| crystal | functional | remark | result |
|---|---|---|---|
| NdOCl (001) covered by YPO4 (100) | ML-r2SCAN+rVV10 with HSE06 band edges | 4f levels left out | conduction-band offset (YPO4 minus NdOCl) 1.1 eV |
| R-3m Bi2Te2Se(0001) on I-42d SiO2(001) | ML-r2SCAN+rVV10 with HSE06 band edges | - | conduction-band offset (Bi2Te2Se minus SiO2) -3.9 eV |
| BaAgP (10-10) covered by SiO2 (001) (P41212), fit 2 | ML-r2SCAN+rVV10 with HSE06 band edges | - | conduction-band offset (SiO2 minus BaAgP) 1.9 eV |
| R-3 ScCl3(0001) on I41/amd YPO4(110) | ML-r2SCAN+rVV10 with HSE06 band edges | - | conduction-band offset (ScCl3 minus YPO4) -2.9 eV |
| cubic CdSe (100) covered by GaSb (110) | ML-r2SCAN+rVV10 with HSE06 band edges | - | conduction-band offset (GaSb minus CdSe) 0.6 eV |
| P21/c Bi2O3(10-1) on Fd-3m Ca2Ta2O7(100), fit 2 | ML-r2SCAN+rVV10 with HSE06 band edges | - | conduction-band offset (Bi2O3 minus Ca2Ta2O7) -0.8 eV |
| C2/m ZnV2O6(10-1) on Amm2 BaTiO3(010) | ML-r2SCAN+rVV10 with HSE06 band edges | - | conduction-band offset (ZnV2O6 minus BaTiO3) -0.3 eV |
| Cu2HgSiTe4 (001) covered by orthorhombic BaTiO3 (100) | ML-r2SCAN+rVV10 with HSE06 band edges | - | conduction-band offset (BaTiO3 minus Cu2HgSiTe4) 0.4 eV |